Machine-learning estimates, not calculations

[estimated r2SCAN+rVV10] NbB2(10-11) with a LiPd(10-11) overlayer: W_sep = 2.5 J/m²
[estimated r2SCAN+rVV10] SrNb2O6(101) with an IrO2(101) overlayer (remark: this method failed a lab check: work of separation): W_sep = 1.4 J/m²
[estimated r2SCAN+rVV10] W(110) on CaTiO3(100) (orthorhombic perovskite structure) (remark: this method failed a lab check: a work of adhesion's change between two substrates): W_sep = 2 J/m²
[estimated r2SCAN+rVV10] Pnnm CaBr2(010) on Pnma PbCl2(100): W_sep = 0.3 J/m²
[estimated r2SCAN+rVV10] Sr(001)/V2C(111) (ζ-Fe2N type) stack (remark: this method has passed no lab check, and failed one on pairs that react): W_sep = 1.8 J/m²
[estimated r2SCAN+rVV10] RuGa2(001) with a MgI2(0001) overlayer: W_sep = 0.4 J/m²
[estimated r2SCAN+rVV10] P4/mmm PdHg(110) on I4/mcm KInTe2(211) (remark: this method failed a lab check: work of separation): W_sep = 0.8 J/m²
[estimated r2SCAN+rVV10] P63/mmc Ru(10-11) on P4/mcc NbTe4(110): W_sep = 2.4 J/m²
[estimated r2SCAN+rVV10] TiSe(10-10) with a Nb5Si3(110) overlayer: W_sep = 2.1 J/m²
[estimated r2SCAN+rVV10] FeF2(001) with a BAs(110) overlayer: W_sep = 0.9 J/m²
[estimated r2SCAN+rVV10] Ti3O(0001) with a CrO2(101) overlayer: W_sep = 5.5 J/m²
[estimated r2SCAN+rVV10] InAs(111)A with a hexagonal MoS2(0001) overlayer: W_sep = 0.3 J/m²
[estimated r2SCAN+rVV10] NbRu(110) with a Sb(0001) overlayer: W_sep = 2.1 J/m²
[estimated r2SCAN+rVV10] MnO2(101) with a LiGa(111) overlayer (remark: this method failed a lab check: work of separation): W_sep = 2.3 J/m²
[estimated r2SCAN+rVV10] Ba2ZnN2(110) with an YSe(100) overlayer (remark: this method failed a lab check: work of separation): W_sep = 1.1 J/m²
[estimated r2SCAN+rVV10] TiPtGe(100) with a TbHg(100) overlayer (remark: this method failed a lab check: work of separation): W_sep = 2.9 J/m²
[estimated r2SCAN+rVV10] HfB2(0001) with a ZrB2(10-11) overlayer: W_sep = 4.7 J/m²
[estimated r2SCAN+rVV10] trigonal La2O3(0001) with a MoGe2(100) overlayer (remark: this method failed a lab check: work of separation): W_sep = 1 J/m²
[estimated r2SCAN+rVV10] TaS2(0001) with a WP2(111) overlayer: W_sep = 1.1 J/m²
[estimated r2SCAN+rVV10] LaTe(100) with a Ti3InN(100) overlayer: W_sep = 1.3 J/m²
[estimated r2SCAN+rVV10] AlAsO4(01-12) with a PdGa(110) overlayer (remark: this method failed a lab check: work of separation): W_sep = 1.4 J/m²
[estimated r2SCAN+rVV10] VIr3(100) with a LuIr2(111) overlayer: W_sep = 5.5 J/m²
[estimated r2SCAN+rVV10] I4/mcm Ni2B(211) on P63/mmc Ho(0001): W_sep = 4.1 J/m²
[estimated r2SCAN+rVV10] Pnma NiSi(111) on Cmcm Hf3AlN(001): W_sep = 4.7 J/m²
[estimated r2SCAN+rVV10] YB6(110) with a BaPd(010) overlayer: W_sep = 2.1 J/m²
[estimated r2SCAN+rVV10] Nb3Te(100) with a Hf5Te4(110) overlayer: W_sep = 1.9 J/m²
[estimated r2SCAN+rVV10] P4/mmm TiAl(101) on Cc Cu2SiS3(010) (remark: this method failed a lab check: work of separation): W_sep = 2.1 J/m²
[estimated r2SCAN+rVV10] Os(10-10) with a Zr5Te6(10-11) overlayer: W_sep = 2.6 J/m²
[estimated r2SCAN+rVV10] CsPbCl3(100) with a CuAl2(110) overlayer (remark: this method failed a lab check: work of separation): W_sep = 0.9 J/m²
[estimated r2SCAN+rVV10] Fm-3m Au(111) on P63/mmc MgMoN2(10-10) (remark: this method failed a lab check: work of separation): W_sep = 1.8 J/m²
[estimated r2SCAN+rVV10] BiOF(001) with a CuAl(001) overlayer (remark: this method failed a lab check: work of separation): W_sep = 1.5 J/m²
[estimated r2SCAN+rVV10] IrF3(01-12) with a CoGe(100) overlayer (remark: this method failed a lab check: work of separation): W_sep = 1.7 J/m²